tetragonal CdGeAs₂ (cadmium germanium diarsenide) (I4̄2d), C_As by ML-HSE06 hybrid DFT (remark: further charges may be stable) → transition level above valence band (0/-1) 0.02 eV
triclinic K₂GeSi₆O₁₅ (P1̄) by ML-r2SCAN meta-GGA → electron effective mass 0.53 electron masses
ZrC/AlGaN₂ (101̄0) Schottky contact by ML-r2SCAN with HSE06 band edges (remark: this method failed a lab check) → electron barrier 1.65 eV
Na2Cu2TeO6 (C2/m) by ML-r2SCAN meta-GGA (remark: without LO-TO splitting) → highest zone-center phonon 651 cm⁻¹